{"compound": "Al₂O₃ (alumina)", "space_group": "C2/m, monoclinic", "system": "yttrium-for-aluminum substitution", "method": "ML-HSE06", "remark": "further charges may be stable", "(0/+) CTL above the VBM [eV]": 0.56}
{"compound": "Au₂Y₅", "space_group": "Pmmm, orthorhombic", "method": "ML-r²SCAN", "room-temperature resistivity [μΩ cm]": 162}
{"compound": "crystalline Ir3Sc on amorphous HfO2", "method": "ML-r²SCAN", "remark": "a learned potential made the glass; this method failed a lab check", "effective work function [eV]": 4.34}
{"compound": "WBr₃F", "space_group": "P-1, triclinic", "method": "ML-r2SCAN+U+rVV10", "electron effective mass m* [m0]": 7.0}
{"compound": "amorphous Si69Ti31 at 2.833 g/cm³", "method": "ML-r2SCAN+rVV10", "remark": "a learned potential made the glass", "E_form [eV atom⁻¹]": 0.00}
{"compound": "melt-quenched amorphous Ge₀.₁₆Sb₀.₀₈Se₀.₃₆S₀.₄", "method": "ML-r2SCAN+D3", "remark": "a learned potential made the glass", "estimated band gap excluding tail states [eV]": 1.89}
{"compound": "monolayer ZrNCl on IrTe2", "method": "ML-r2SCAN+rVV10 with HSE06 band edges", "remark": "this method failed a lab check", "n-type SBH [eV]": 0.45}
{"compound": "Y36Mo5TeO72", "space_group": "P-1", "system": "at 300 K", "method": "ML-r²SCAN", "isotopically pure κph [W m⁻¹ K⁻¹]": 3.9}